Bi2Te3 monolayer/In(001) by ML-r²SCAN+rVV10 → unrelaxed separation energy per unit area 0.4 J/m2
monolayer HfS2 on Al(111) by ML-r²SCAN+rVV10 → unrelaxed separation energy per unit area 0.5 J/m2
MoS2 monolayer/Mg(10-10) by ML-r²SCAN+rVV10 → unrelaxed separation energy per unit area 0.7 J/m2
HfSe2 monolayer/ZrN(100) by ML-r²SCAN+rVV10 → unrelaxed separation energy per unit area 1.5 J/m2
PdSe2 monolayer/NiSi2(110) by ML-r²SCAN+rVV10 → unrelaxed separation energy per unit area 1.5 J/m2
BiOCl monolayer/WSi2(110) by ML-r²SCAN+rVV10 → unrelaxed separation energy per unit area 0.5 J/m2
PtS2 monolayer/Ca2N by ML-r²SCAN+rVV10 → unrelaxed separation energy per unit area 2.2 J/m2
monolayer PtSe2 on Ag(100) by ML-r²SCAN+rVV10 → unrelaxed separation energy per unit area 0.9 J/m2
TiS3 monolayer/RhTe2 by ML-r²SCAN+rVV10 → unrelaxed separation energy per unit area 0.3 J/m2
monolayer MoSSe (S side down) on PdTe2 by ML-r²SCAN+rVV10 → unrelaxed separation energy per unit area 0.3 J/m2
BiOBr monolayer/Sn(100) by ML-r²SCAN+rVV10 → unrelaxed separation energy per unit area 0.3 J/m2
h-BN monolayer/AuIn2(111) by ML-r²SCAN+rVV10 → unrelaxed separation energy per unit area 0.3 J/m2